All values below are estimates from a machine-learned model of what the named method would give, not calculations or measurements. Some random noise has been added.

The capture energy (drop in energy on adding one neutral interstitial to the neutral cluster) that estimated hybrid DFT (HSE06) assigns to a single C2V defect in elemental silicon-I after capturing one H atom in an interstitial position is 3.3 eV.
Entry for the Cu(111)/Ti-ended Ti2SC(0001) interface after the addition of 1/2 ML of O (remark: not checked against measurements): estimated DFT (r2SCAN) film-substrate work of separation (including relaxation, with the impurity remaining on the surface where it is more stable) = 0.86 J/m².
With exchange and correlation described by estimated hybrid DFT (HSE06), the E_b for neutral pair from neutral constituents (positive = bound) for a pair made of an oxygen monovacancy and substitutional strontium on the titanium site in rutile TiO2 (P4_2/mnm, #136) is 4.7 eV.
Here the relaxed interfacial work of separation for Rh(111)/α-cristobalite-structured SiO2(111) with B at a dose of 8.6e14 cm^-2 between film and substrate (remark: this method failed a lab check: a work of adhesion's change between two substrates) is given by estimated r2SCAN+rVV10 as 1.5 J/m².
For a system consisting of S substituting for Mo with the Li adatom as its nearest neighbour in monolayer MoTe2, the estimated hybrid DFT (HSE06) neutral binding energy (referenced to the two isolated neutral defects, positive if pairing is favoured) is about 1.7 eV.
The binding energy (positive if they attract) (between neutral defects) for a defect pair of a vanadium interstitial defect and a Na interstitial defect in zinc-blende ZnS, according to estimated hybrid DFT (HSE06), is 0.9 eV.
As for the Sb-on-Si substitution located at the Si(111)/Cu boundary (remark: an idealized interface), the minimum segregation energy (interface minus semiconductor interior, at the most favourable site) with estimated DFT (r2SCAN) comes out at -0.86 eV.
Within the estimated DFT (r2SCAN) approximation, the relaxed separation energy per unit area for Bi(0001) on Ti2N(111) with O at 9.3 atoms per nm² between them (remark: not checked against measurements) takes the value about 0.13 J/m².
Based on estimated hybrid DFT (HSE06), the pair binding energy for neutral defects (positive = bound) for interstitial Cr next to interstitial vanadium in rutile TiO2 (P42/mnm) is estimated at -0.2 eV.
If estimated r2SCAN+rVV10 is used for an interface holding 11.5 atoms of Mn per square nanometre between Ir(001) and RuO2(110) (remark: this method has passed no lab check, and failed one on pairs that react), the resulting relaxed interfacial work of separation is about 4.45 J/m².
